All results below come from a machine-learned surrogate that estimates what the named method would give; none is a calculation or measurement. Some random noise has been added.

We consider an interface between amorphous Ga2O3 and Si(001) containing an interstitial Mo atom (remark: an idealized interface; a learned potential made the glass), for which the surrogate r2SCAN segregation energy (energy change on moving the dopant from inside the semiconductor to its most stable interface site) is 0.2 eV.
For the interfacial dopant segregation energy for B on the Ge sublattice at the interface of Ge(001) with an overlayer of TiSi2 (remark: an idealized interface), the surrogate r2SCAN value is -0.8 eV.
For reference, the surrogate r2SCAN segregation energy (dopant energy at the best interface site minus that inside the semiconductor) for the Gd/Si(001) interface with an extra vanadium atom between lattice sites (remark: an idealized interface) is -1.9 eV.
The surrogate r2SCAN bulk-to-interface segregation energy for one vanadium atom in an interstitial position located at the SiGe(110)/ZrSi2 boundary (remark: an idealized interface) is -2.0 eV.
Note that the surrogate r2SCAN segregation energy (final minus initial energy as the dopant leaves the semiconductor interior for the best interface site) for a single N atom replacing Si at the HfN/Si(001) interface (remark: an idealized interface) is about -1.55 eV.
For Zn on the Si sublattice located at the Si(001)/amorphous Lu0.8Ti0.2O1.6 boundary (remark: an idealized interface; a learned potential made the glass), surrogate r2SCAN gives the interfacial segregation energy as about -0.4 eV.
The dopant segregation energy (best interface site relative to the semiconductor interior, negative if the interface is preferred) for Be at a site normally held by Si at the boundary between Si(111) and a film of CrGe (remark: an idealized interface), according to surrogate r2SCAN, is -2.37 eV.
Q: What is the surrogate r2SCAN segregation energy per atom (most stable interface position minus a position inside the semiconductor) for a substitutional N atom at the Ge(001) face beneath a layer of amorphous Ti0.8Zr0.2O2 (remark: an idealized interface; a learned potential made the glass)? A: about -1.22 eV.
Based on surrogate r2SCAN, the solute segregation energy (energy with the dopant at its preferred interface site less that with it in the semiconductor) for a single Mn interstitial at the interface of ErSi on SiGe(001) (remark: an idealized interface) is estimated at -1.6 eV.
In the case of the Sb-on-Ge substitution at an interface site in the Mo3Si/Ge(001) stack (remark: an idealized interface), the segregation energy (energy change on moving the dopant from inside the semiconductor to its most stable interface site) from surrogate r2SCAN is -1.1 eV.
